# Properties predicted by machine learning for real and hypothetical materials (not first-principles results)

ML-r²SCAN+rVV10 with HSE06 band edges predicts that P4/mmm MnGa(110) on P-3m1 BaMg2As2(10-11) (remark: this method failed a lab check) has a Schottky barrier to the conduction band of 0.50 eV.

ML-r²SCAN+rVV10 with HSE06 band edges predicts that tetragonal HfSiS(001)/rhombohedral ZnSnF6(01-12) (remark: this method failed a lab check) has a Schottky barrier to the conduction band of -0.01 eV.